MgHf3Rh4 (P63/mmc), (10-10) surface; an ML model of the study of adsorption in HSE06+D4 (starting from r2SCAN+rVV10's structures); ΔE_O* (HSE06+D4) -2.3 eV